Predictions of a model fitted to DFT for known or invented materials

| Crystal | Symmetry | Functional | Incompressibility K [GPa] |
|---|---|---|---|
| La6Al2Sn6Pd9Au3 | Pmm2 | ML-r²SCAN | 98 |